Approximate values from a learned model for possibly hypothetical materials:

| Compound | Theory | Remark | Result |
|---|---|---|---|
| amorphous AlHfSiON (16.4 at.% Al, 14.8 at.% Hf, 9.8 at.% Si, 29.5 at.% O and 29.5 at.% N) | ML-r2SCAN+rVV10 | a learned potential made the glass | formation energy -2.33 eV/atom |
| KTa<sub>x</sub>Nb<sub>1−x</sub>O<sub>3</sub> (x = 0.5)/Ba<sub>x</sub>Ca<sub>1−x</sub>SnO<sub>3</sub> (x = 0.5) interface, pseudomorphic on LaAlO<sub>3</sub>(001) | an ML model of a dielectric-dependent hybrid + spin-orbit coupling | this method failed a lab check | electron barrier from the first layer into the second 0.83 eV |